Estimates from a network trained on simulations.

ML-r2SCAN+rVV10 shifted to the HSE06 gap predicts that Au₉C₁₃NNiO₅ in Imma has a RI at 589 nm (along c) of 2.51.
ML-r2SCAN+rVV10 shifted to the HSE06 gap predicts that C₆H₅Cl₃OS in P2₁ has a RI at 589 nm (along c) of 1.83.
ML-r2SCAN+rVV10 shifted to the HSE06 gap predicts that InLaSr₂Te₄ in P2/m has a RI at 589 nm (along c) of 3.19.
ML-r2SCAN shifted to the HSE06 gap gives Br₄F₂K₂Pt in I4/mmm a RI at 589 nm (along c) of 1.96.
ML-r2SCAN shifted to the HSE06 gap predicts that AcAu₃Cs₂H₉N in P3m1 has a RI at 589 nm (along c) of 2.29.
ML-r2SCAN+U shifted to the HSE06 gap predicts that CrHfO₆Sb in P4₂nm has a RI at 589 nm (along c) of 2.13.
ML-r2SCAN shifted to the HSE06 gap gives CsO₈RbRe₂ in R3̄m a RI at 589 nm (along c) of 1.77.
ML-r2SCAN shifted to the HSE06 gap gives In2VO4(AsO4) in I-4m2 a RI at 589 nm (along c) of 2.13.
ML-r2SCAN shifted to the HSE06 gap predicts that Be₂O₄Sn in R3̄ has a RI at 589 nm (along c) of 1.81.
ML-r2SCAN shifted to the HSE06 gap predicts that AgBaF₆Rh in P312 has a RI at 589 nm (along c) of 1.57.
ML-r2SCAN+rVV10 shifted to the HSE06 gap predicts that Cl₆MgNaY in P312 has a RI at 589 nm (along c) of 1.72.
ML-r2SCAN+rVV10 shifted to the HSE06 gap gives FO₂Pa in P2₁2₁2₁ a RI at 589 nm (along c) of 2.02.
ML-r2SCAN+U shifted to the HSE06 gap gives CoCs₂F₆Rb in Immm a RI at 589 nm (along c) of 1.54.
ML-r2SCAN+rVV10 shifted to the HSE06 gap gives CuF₆NaPa in P3̄1c a RI at 589 nm (along c) of 1.59.
ML-r2SCAN shifted to the HSE06 gap+SOC predicts that Cl₆K₂PbSn in R3 has a RI at 589 nm (along c) of 1.98.
ML-r2SCAN+rVV10 shifted to the HSE06 gap gives C₁₄H₆FeKN₂O₈ in I4₁/a a RI at 589 nm (along c) of 1.76.